# Neural-network predictions for real and hypothetical materials (not calculations)

With ML-r²SCAN, we obtain for a neutral O vacancy in FeNbO3 [Pnma] (O-rich) a formation energy of 4.99 eV.
Calculations on the point defect Mo_V in vanadium pentoxide [Pmmn] with ML-r2SCAN+rVV10 with HSE06 band edges (remark: further charges may be stable) yield a transition level above valence band (+1/0) of 2.60 eV.
With ML-r2SCAN+rVV10, we obtain for the interface between Fe (110) and ZnF2 (100) (remark: this method failed a lab check) a work of separation of 1.27 J/m².
With ML-r2SCAN with HSE06 band edges, we obtain for interstitial N in Be2GeSiN4 [I-4] (remark: further charges may be stable) a transition level above valence band (0/-1) of 3.18 eV.
Calculations on CrZn3S6 [R-3] with ML-HSE06 yield an estimated band gap of 0.00 eV.
Calculations on a (001)-oriented surface of Ag4TeSe2 [C2/m] with ML-r²SCAN yield a surface energy of 0.20 J/m².
With ML-r2SCAN+rVV10, we obtain for amorphous In–Sn–Ge–Si–O (26.8 at.% In, 4.9 at.% Sn, 4.2 at.% Ge, 1.9 at.% Si and 62.2 at.% O) (remark: a learned potential made the glass) a formation energy of -1.84 eV/atom.
Calculations on the neutral point defect v_Ta in ZnV6Al2Nb12Ta3 [Fmm2] (Ta-rich chemical potentials) with ML-r²SCAN yield a formation energy of 2.80 eV.
With ML-r²SCAN, we obtain for Au4La2K [I4/mmm] a shear modulus of 16.5 GPa.
With ML-r2SCAN+rVV10 with HSE06 band edges, we obtain for 1L-BiOCl supported on Re (10-10) (remark: this method failed a lab check) an electron barrier of -0.33 eV.
Calculations on Na2SiH [Immm] with ML-HSE06 yield an estimated band gap of 1.05 eV.
Calculations on amorphous Zr46Ta31Ti19Lu4 oxide with ML-r2SCAN+rVV10 (remark: a learned potential made the glass) yield a formation energy of -3.39 eV/atom.
Calculations on a (0001)-oriented surface of Ca2SrGeS4 [P3m1] (from the bulk band edges) with ML-r²SCAN yield an ionization potential of 5.23 eV.
Calculations on a (010)-oriented surface of Mn2PPo [Pnc2] with ML-r²SCAN yield an adsorption energy of H by r2SCAN of -0.05 eV.
Calculations on C2/c SrGa4O7(100) on Pnnm RuSb2(110) with ML-r2SCAN+rVV10 with HSE06 band edges yield a valence offset (film less substrate) of -2.39 eV.
Calculations on HfTeAu3S3 [Pca21] with ML-PBEsol with spin–orbit coupling yield a resistivity at 300 K of 121 μΩ cm.
With ML-HSE06, we obtain for amorphous GeSbSe (atomic ratio Ge:Sb:Se = 10:31:59) (remark: a learned potential made the glass) an estimated gap without tail states of 1.98 eV.
With ML-r2SCAN+rVV10 with HSE06 band edges, we obtain for the interface between V (110) and CaWO4 (001) an electron barrier of 1.13 eV.
Calculations on amorphous Ge–Ga–Zn–Mg–O (13.6 at.% Ge, 12.8 at.% Ga, 8.8 at.% Zn, 4.8 at.% Mg and 60 at.% O) with ML-r2SCAN+rVV10 (remark: a learned potential made the glass) yield a Young's modulus of 91 GPa.
Calculations on amorphous Ta64P15B21 with ML-r²SCAN (remark: a learned potential made the glass) yield a formation energy of -0.37 eV/atom.
With ML-HSE06, we obtain for ZnCaRbCl5 [C2/c] an estimated band gap of 6.16 eV.
With ML-r2SCAN+rVV10, we obtain for the interface between NiAl (110) and SnO2 (100) (remark: this method failed a lab check) a work of separation of 2.11 J/m².
With an ML model of the study of adsorption in HSE06+D4 (starting from r2SCAN+rVV10's structures), we obtain for a (2-1-12)-oriented surface of ZnTe2 [P3112] an adsorption energy of CO by HSE06+D4 of -0.37 eV.
Calculations on Gd migration by the vacancy mechanism in GdTaO3 [Pnma] (charge: 3, path: the easiest) with ML-r2SCAN+U on a learned potential's paths yield a migration barrier of 3.00 eV.
Calculations on 1L-GeSe supported on Y (0001) with ML-r2SCAN+rVV10 with HSE06 band edges (remark: this method failed a lab check) yield an electron barrier of 1.00 eV.
With an ML model of a dielectric-dependent hybrid with spin–orbit coupling, we obtain for β-Al1.25In0.5Ga0.25O3/β-Al0.75In0.25GaO3 on β-Al0.5Ga1.5O3(010) (remark: this method failed a lab check) an electron barrier from the first layer into the second of 0.16 eV.
Calculations on Al2IrNiMn4 [P-4m2] with ML-r²SCAN yield a plasma frequency of 3.19 eV.
Calculations on ScPd3 on a GaN (000-1) substrate with ML-r²SCAN yield an interface energy of 1.11 J/m².
Calculations on the (001) surface of Ta2AuAl [Pmmm] with ML-r²SCAN yield a work function of 4.65 eV.
Calculations on cubic Li (111)/cubic Rb2Se (110) with ML-r2SCAN+rVV10 with HSE06 band edges (remark: this method failed a lab check) yield an electron barrier of 0.13 eV.
With ML-r²SCAN, we obtain for amorphous Ti–Ge–Sc–O (20.3 at.% Ti, 10.8 at.% Ge, 2.7 at.% Sc and 66.2 at.% O) (remark: a learned potential made the glass) a static dielectric constant of 17.8.
Calculations on Se vacancy hopping in Ga2MnSe2S2 [P1] (ion charge: 1, path: the easiest) with ML-HSE06 on a learned potential's paths yield a migration barrier of 1.18 eV.